Estimates from a network trained on simulations for known or invented materials (not calculations)

- BaCaTaS (space group Amm2, no. 38): ML-r2SCAN (remark: probably metallic, and in good metals electrons carry most of the heat) minimum lattice thermal conductivity κ_min 0.414 W/m·K
- ZnSn2TaO6 (space group P1): ML-r²SCAN+U mass-specific isochoric heat capacity at 298 K 0.345 J/g·K
- Te14Pd3Ru2Au4 (space group R32, no. 155): ML-r²SCAN+rVV10 imaginary dielectric function ε_2 (interband only) at 2 eV 20.7
- Sr3YInS6 (space group R-3c, no. 167): ML-r²SCAN+rVV10 and r²SCAN band center of the strongest IR absorption 190 1/cm